Estimates for ideal, clean interfaces

- rhombohedral La$_2$GeI$_2$(0001)/rhombohedral Ga$_2$O$_3$(10$\bar{1}$1) interface: ML-estimated r2SCAN+rVV10 work of separation 0.33 J/m2